# Properties predicted by machine learning (not calculations)

Task: estimate the ML-r2SCAN+rVV10 result for Tl(0001) on TiB(210) (FeB structure) (remark: this method failed a lab check).
Answer: W_sep 1.6 J m-2

Q: What does ML-r2SCAN+rVV10 give for bilayer Bi2Se3 (remark: this method failed a lab check)?
A: The work of separation W_sep is 0.29 J m-2.

Task: estimate the ML-r2SCAN meta-GGA result for KSc2Os in P4/nmm.
Answer: estimated energy gap 0.0 eV

Q: What does ML-HSE06 hybrid DFT give for C12H12Cl2CdN2O2 in P-1, No. 2?
A: The high-frequency dielectric constant ε_∞ is 3.0.

Task: estimate the ML-HSE06 + spin-orbit coupling result for the In0.625Ga0.375As0.875Sb0.125/GaAs0.25P0.75 heterojunction, pseudomorphic on In0.25Al0.75As(001) (remark: this method failed a lab check).
Answer: valence band offset (first layer relative to the second layer) 0.4 eV

Task: estimate the ML-r2SCAN+rVV10 with HSE06 band edges result for a vacant potassium site (VK) in KNaTe in Pnma, No. 62 (remark: further charges may be stable).
Answer: (-1/0) CTL above the VBM 0.6 eV

Task: estimate the ML-r2SCAN meta-GGA result for MgAl3SiP5 in P2_1, No. 4 (remark: without LO-TO splitting).
Answer: highest optical phonon frequency at Γ 487 cm⁻¹

Q: What does ML-DFT (PBEsol) give for Sr6Ca4Bi5N10 in P3m1?
A: The ρ(300 K) is 63 micro-ohm cm.

Task: estimate the ML-HSE06 hybrid DFT result for the (110) surface of CsFe2Se3 in Cmcm, No. 63 (from the bulk band edges).
Answer: ionisation energy 5.0 eV

Q: What does ML-HSE06 + spin-orbit coupling give for the AlAs0.875Sb0.125/AlAs0.75P0.25 heterojunction, pseudomorphic on Ge(110) (remark: this method failed a lab check)?
A: The valence band offset (first layer relative to the second layer) is 0.4 eV.

Task: estimate the ML-r2SCAN+rVV10 with HSE06 band edges result for a manganese atom occupying a gallium lattice site (MnGa) in Ga2AlSb3 in I-4m2, No. 119 (remark: further charges may be stable).
Answer: (-1/0) CTL above the VBM 0.1 eV

Task: estimate the ML-r2SCAN with HSE06's shift result for ZrBaGeOx glass (Zr:Ba:Ge = 46:38:16) (remark: a learned potential made the glass; this method failed a lab check).
Answer: estimated optical band gap (Tauc) 5.2 eV